Learned estimates of DFT results for known or invented materials (not calculations).

When monoclinic Ag2BaRuO4 [Cm, monoclinic] is calculated with ML-r2SCAN meta-GGA, the enthalpy of formation is -1.2 eV/atom.
When a neutral S vacancy in CuSc2InS4 [P2/m] (S-rich) is calculated with ML-r2SCAN+rVV10, the formation energy is 3.4 eV.
When a vacancy on the H sublattice in triclinic C12H17NO3 [P-1, triclinic] (in the growth that favours it most) is calculated with ML-r2SCAN with HSE06 band edges (remark: further charges may be stable), the formation energy for E_F in the middle of the band gap is 1.6 eV.
We ran ML-r2SCAN+rVV10 on amorphous Ga17In7Se64Te12 (remark: a learned potential made the glass) and found that its density (d) is 4.9 g/cm^3.